Approximate values: calculated results with some random noise added.

Here the ΔE for impurity transfer (bulk Si → bulk Si0.75Ge0.25) for Si0.75Ge0.25 on (110) Si with Se substitution for either Ge or Si at the interface (1.19×10¹⁴ cm⁻²) (remark: the alloy is an ordered stand-in) is given by approximate r2SCAN as about -0.04 eV.
What does approximate r2SCAN give for the minimum energy found with respect to the nearest pair for charge +1 and defect–defect distance 4.54 Å of a S–Sc defect pair (S(N)–Sc(Ga)) in wurtzite GaN? about 0.25 eV.
Property: segregation energy from bulk Ge; system: sulfur occupying Ge or Si lattice sites at the interface of germanium on (110)-oriented silicon (1.59×10¹⁴ cm⁻²); approximate HSE06 value: about 0.01 eV.
Applied to interfacial F_i in Si0.5Ge0.5/Si(111) (1.95×10¹⁴ cm⁻²) (remark: the alloy is an ordered stand-in), approximate HSE06 gives the segregation energy from bulk Si as about -0.07 eV.
Using approximate r2SCAN+rVV10 with HSE06 band edges, we find that the valence band offset (CaIn2P2 relative to InP) for CaIn2P2(10-10) [P63/mmc] deposited on InP(110) [F-43m] is 1.37 eV.
Next is La(i) migration in polar orthorhombic HfO2 (+3 charge state) (remark: In r2SCAN a form with the displaced host atom further from the guest, or the host further rearranged, lies up to 0.3 eV below the lowest compact form; The r2SCAN search in 96 sites also met a path whose top is at only about 2.9 eV), where approximate HSE06 puts the E_m along [0 0 1] at 3.5 eV.
Estimated E_b ((Ga(Al)–S(N))^1+ from Ga(Al)^0 + S(N)^1+, positive = bound) for a Ga–S defect pair (Ga(Al)–S(N)) in w-AlN (approximate PBE0): 0.06 eV.
Modelling a vertical HfSeS/WSe2 heterostructure of monolayers with approximate r2SCAN+rVV10 with HSE06 band edges, one finds that the conduction band offset (HfSeS relative to WSe2) is -1.51 eV.
Next is MoSe2(0001) [P63/mmc] deposited on GaAs(110) [F-43m], where approximate r2SCAN+rVV10 with HSE06 band edges puts the conduction band offset (MoSe2 relative to GaAs) at 0.1 eV.
Note that the approximate HSE06 E_b ((In(Ga)–N(O))^1- from In(Ga)^0 + N(O)^1-, positive = bound) for an In–N defect pair (In(Ga)–N(O)) in monoclinic Ga2O3 is about -0.1 eV.
The approximate HSE06 + SOC conduction band offset (MgTe relative to CdSe0.125Te0.875) for the CdSe1−xTex (x = 0.875)/MgTe heterojunction, (001) orientation, at the in-plane lattice constant of CdTe is about 1.24 eV.
Approximate r2SCAN | vacancy-mediated Pt diffusion on the Au sublattice in fcc Au | E_a for diffusion | 1.56 eV
The approximate HSE06 result for the E_b (neutral defects, positive = bound) of vanadium (V, which isn't a vacancy) on Si's site next to interstitial C in 4H-SiC (P63mc) is about 1.91 eV.
[approximate r2SCAN with HSE06 band edges] The E_F − E_v at the interface for the YAg–AlGaN2(10-10) interface (remark: this method failed its lab check) is 2.18 eV.
The value we adopt for the approximate r2SCAN with HSE06 band edges E_F − E_v at the interface of the FeGe–Ge(110) interface is about 0.2 eV.
Within the approximate HSE06 approximation, the metastable (8+/7+) CTL above the VBM for a C–W defect pair (C(O)–W(Hf)) in monoclinic HfZrO4 (Pc, monoclinic, long-range-ordered alloy) (remark: the host may rearrange around C_O–W_Hf(+8); C_O–W_Hf(+8) may not be converged) takes the value 2.2 eV.
